Compound, Functional, Remark, Tensile modulus [GPa]
(WO₃)₀.₇₃(TiO₂)₀.₂₇ glass, ML-r2SCAN+rVV10, a learned potential made the glass, 45.4
amorphous Ge51Se49, ML-r2SCAN+rVV10, a learned potential made the glass, 31.5
amorphous Ba33Ti8Se59, ML-r2SCAN+rVV10, a learned potential made the glass, 28.4
(ZrO₂)₀.₈₂₉(Al₂O₃)₀.₀₈₈(TiO₂)₀.₀₆₆(Nb₂O₅)₀.₀₁₇ glass, ML-r2SCAN+rVV10, a learned potential made the glass, 140
(SiO₂)₀.₆₇₅(K₂O)₀.₂₇₈(B₂O₃)₀.₀₄₆ glass, ML-r2SCAN+rVV10, a learned potential made the glass, 33.0
In₁₇As₅Se₇₈ glass (at.%), ML-r2SCAN+rVV10, a learned potential made the glass, 19.8
Si₀.₇₅Ge₀.₂₅O₀.₉₂N₀.₇₂ glass, ML-r2SCAN+rVV10, a learned potential made the glass, 131
"TiO₂–SiO₂ glass (67 mol% TiO₂, 33 mol% SiO₂)", ML-r2SCAN+rVV10, a learned potential made the glass, 89
amorphous In72Ge18Sn10 oxide, ML-r2SCAN+rVV10, a learned potential made the glass, 104
amorphous Fe63P21Mg16 oxide, ML-r2SCAN+rVV10, a learned potential made the glass, 84
(WO₃)₀.₆₆(ZrO₂)₀.₃₄ glass, ML-r2SCAN+rVV10, a learned potential made the glass, 49.6
(ZnO)₀.₅₉₂(In₂O₃)₀.₃₀₃(Al₂O₃)₀.₁₀₆ glass, ML-r2SCAN+rVV10, a learned potential made the glass, 104